A fitted model's guesses for materials that may not exist:

With ML-r²SCAN+rVV10, we obtain for tetragonal GeO2 (101)/orthorhombic FeP2 (101) an interface dipole (ID) of 0.66 eV.
Calculations on fcc Ag (111)/cubic ZnGa2O4 (111) with ML-r²SCAN+rVV10 yield an interface dipole (ID) of 0.77 eV.
With ML-r²SCAN+rVV10, we obtain for TiO2 (101) (P4_2/mnm)/orthorhombic Ag3PSe4 (110) an interface dipole (ID) of 0.04 eV.
Calculations on cubic CaSe (100)/hexagonal BaAgP (10-10) with ML-r²SCAN+rVV10 yield an interface dipole (ID) of -0.39 eV.
Calculations on hexagonal PrBr3 (10-11)/cubic YNiBi (110) with ML-r²SCAN+rVV10 yield an interface dipole (ID) of 0.51 eV.
Calculations on F-43m YPtSb(110) on I4/mmm SnF4(001) with ML-r²SCAN+rVV10 yield an interface dipole (ID) of -3.26 eV.
Calculations on tetragonal FePt (001)/cubic AlP (110) with ML-r²SCAN+rVV10 yield an interface dipole (ID) of -0.16 eV.
With ML-r²SCAN+rVV10, we obtain for I-43d Bi4Si3O12(110) on I-42d CuBS2(101) an interface dipole (ID) of -0.61 eV.
Calculations on tetragonal Cu2ZnGeSe4 (001)/trigonal TiSe2 (0001) with ML-r²SCAN+rVV10 yield an interface dipole (ID) of -0.70 eV.
Calculations on orthorhombic PtF4 (010)/orthorhombic Pb2OClF (010) with ML-r²SCAN+rVV10 yield an interface dipole (ID) of 3.03 eV.
With ML-r²SCAN+rVV10, we obtain for rhombohedral Ga7Te10 (01-12)/tetragonal Ca4Sb2O (001) an interface dipole (ID) of 1.06 eV.
With ML-r²SCAN+rVV10, we obtain for R-3m Cs2O(0001) on P4/nmm Ba2OTe(001) an interface dipole (ID) of -0.40 eV.